To the reader: each result here is what a machine-learned model estimates the named functional would give, not a calculation or measurement. Some random noise has been added.

Estimated association energy (energy released on pairing, with all species neutral) for one vanadium atom in place of a host Si atom directly beside one Zr atom in an interstitial position in silicon (ML-predicted HSE06): about 1.87 eV.
The neutral-state binding energy that ML-predicted HSE06 assigns to the nearest-neighbour configuration of the Ti monovacancy and the As_Ti substitutional defect in rutile TiO2 is 3.2 eV.
Using ML-predicted HSE06, we find that the association energy (energy released on pairing, with all species neutral) for a single Cr interstitial next to interstitial O in WSe2 (P63/mmc) is about 1.8 eV.
The relaxed separation work for a film of NiAl(110) on Sc-ended ScB2(11-21) (aluminium diboride structure) with C at 4.8 atoms per nm² at the interface (remark: this method has passed no lab check, and failed one on pairs that react), according to ML-predicted r2SCAN+rVV10, is about 3.0 J/m2.
The table lists the ML-predicted r2SCAN segregation energy per atom (most stable interface position minus a position inside the semiconductor) for Hf at an interstitial site at an interface site in the Ca/Si(110) stack (remark: an idealized interface) as -2.27 eV.
Going by ML-predicted HSE06, the binding energy (drop in energy from two distant neutral defects to one neutral pair) for a single In vacancy immediately neighbouring Sr at a site normally held by In in In0.5Ga0.5As, with In and Ga in alternate (001) planes (the real alloy is mostly random) should be about 1.00 eV.
The defect-defect binding energy obtained with ML-predicted HSE06 for the nearest-neighbour pair of the Mn_i defect and one Fe atom in place of a host W atom in bulk 2H-WSe2 (remark: all defects neutral) is 2.8 eV.
